amorphous Sn₀.₃₁Te₀.₃₁S₀.₃₈ was studied in ML-r²SCAN+rVV10 (remark: a learned potential made the glass), where its density equals 4.9 g cm⁻³.
amorphous Hf₀.₆₅Al₀.₃₅O₁.₈₂₅ was studied in ML-r²SCAN+rVV10 (remark: a learned potential made the glass), where its density equals 7.8 g cm⁻³.